compound & functional & remark & result \\
\hline
InGaP (50% In)/Al$_{0.25}$Ga$_{0.75}$As$_{0.5625}$Sb$_{0.4375}$ interface grown on AlAs$_{0.125}$P$_{0.875}$(001) & ML-HSE06 with spin–orbit coupling & this method failed a lab check & valence band offset E$_{v}$(In$_{0.5}$Ga$_{0.5}$P) − E$_{v}$(Al$_{0.25}$Ga$_{0.75}$As$_{0.5625}$Sb$_{0.4375}$) -1.01 eV \\
GaP/In$_{0.3125}$Al$_{0.6875}$P$_{0.5625}$Sb$_{0.4375}$ interface grown on InP(001) & ML-HSE06 with spin–orbit coupling & this method failed a lab check & valence band offset E$_{v}$(GaP) − E$_{v}$(In$_{0.3125}$Al$_{0.6875}$P$_{0.5625}$Sb$_{0.4375}$) -0.01 eV \\
AlGaN (81.25% Al)/ZnO interface grown on GaN(0001) & ML-HSE06 with spin–orbit coupling & this method failed a lab check & valence band offset E$_{v}$(Al$_{0.8125}$Ga$_{0.1875}$N) − E$_{v}$(ZnO) -0.52 eV \\
In$_{0.5625}$Ga$_{0.4375}$As$_{0.3125}$P$_{0.6875}$/HgCdS (31.25% Hg) interface grown on InP(001) & ML-HSE06 with spin–orbit coupling & this method failed a lab check & valence band offset E$_{v}$(In$_{0.5625}$Ga$_{0.4375}$As$_{0.3125}$P$_{0.6875}$) − E$_{v}$(Hg$_{0.3125}$Cd$_{0.6875}$S) 0.81 eV \\